HfMg₂N₂ [No. 186] by ML-r2SCAN → unscreened plasma frequency ω_p from the r²SCAN functional 3.59 eV
Rb6Mn4BiF18 [I4/mmm] by ML-HSE06 → electronic contribution to the dielectric constant 2.31
Pd₉Mg₂Ba₄Se₂₄ [No. 12] by ML-r2SCAN → hole effective mass 1.74 m0
amorphous Si44Al33Zr23 oxynitride with 50% N by ML-r²SCAN+rVV10 (remark: a learned potential made the glass) → gravimetric density 3.66 g cm⁻³